Machine-learning estimates, not calculations

AlInP2 (001) [zincblende (100)] on tetragonal BaTiO3 (100) | ML-r2SCAN+rVV10 | work of separation W_sep 1.21 J/m²
NbAu2 (10-10) on PbS (110) | ML-r2SCAN+rVV10 (remark: this method failed a lab check: work of separation) | work of separation W_sep 2.12 J/m²
Sr (10-11) on Ca2SiO4 (110) | ML-r2SCAN+rVV10 (remark: this method failed a lab check: work of separation) | work of separation W_sep 0.66 J/m²
SrGa4O7 (100) on Ba3In2O6 (001) | ML-r2SCAN+rVV10 | work of separation W_sep 1.58 J/m²
tetragonal GeO2 (110) on Ag3AsS3 (11-20) | ML-r2SCAN+rVV10 | work of separation W_sep 0.75 J/m²
TaB2 (10-11) on WC (10-10) | ML-r2SCAN+rVV10 | work of separation W_sep 3.62 J/m²
tetragonal YSi2 (103) on NbAu2 (11-20) | ML-r2SCAN+rVV10 | work of separation W_sep 2.85 J/m²
AlF3 (10-14) on trigonal SiO2 (10-11) | ML-r2SCAN+rVV10 | work of separation W_sep 2.01 J/m²